Estimates, from a fitted model

Columns: ML-estimated longitudinal sound velocity [km/sec]; ML-estimated shear modulus [gigapascals]; ML-estimated volume per atom [Å³]; ML-estimated Debye temperature [kelvin]
Cu₀.₁₇Ag₀.₈₃InTe₂: 3.23 15.0 32 160
Co₀.₁LuNi₀.₉Sb: 4.46 62 20 310
GeC₁.₀₁₇B₀.₀₁₃₅Al₀.₀₀₁₅: 8.2 156 12.0 720
Ce₀.₂₅Hf₀.₇₅ (space group P6₃/mmc, No. 194): 3.23 36.4 25 190
Ti₃N: 7.6 81 13.8 500
Be₂HfO₄: 7.3 110 9.3 630
K8Zn10.05Cu7.95Sb28: 3.33 17.1 28 200
Ca₂GeH₂O₅: 5.6 28.8 12.4 420